Q: What does ML-r2SCAN give for amorphous Zn51Ge23Ni21Al5 oxide (remark: a learned potential made the glass)?
A: The static relative permittivity is 11.4.

Q: What does ML-r2SCAN give for a-Ge19Sb31Se28Te22 (remark: a learned potential made the glass)?
A: The static relative permittivity is 31.4.